Surrogate-model predictions

Q: What does ML-HSE06 give for Fe on Zr's site next to Sn on Zr's site in monoclinic ZrO2 [P21/c]?
A: The E_bind (Fe(Zr)• + Sn(Zr)• ⇌ (Fe(Zr)–Sn(Zr))••, isolated defects minus complex) is 0.02 eV.

Q: What does ML-HSE06 give for a N–S defect pair (N(i)–S(C)) in diamond (carbon)?
A: The E_bind (S(C)• + N(i)× ⇌ (S(C)–N(i))•, isolated defects minus complex) is 3.43 eV.